Estimates, from a fitted model

# ML-estimated enthalpy of formation [eV/atom]; ML-estimated coefficient of thermal conductivity [W/(cm K)]; ML-estimated average atomic volume [Å^3]
TlCeF4 = -3.56 0.0129 17.48
NdSiCo2 = -0.57 0.135 16.58
Li3BiS3 = -1.06 0.0093 19.65
Hf2Pd3 [I4/mmm] = -0.82 0.125 17.13
CuNi2 = -0.01 1.21 11.16
Hf6Au7Ga16 = -0.45 0.122 17.23
Rh7Nb3 = -0.49 0.334 14.67
InAsO4 = -1.69 0.106 12.81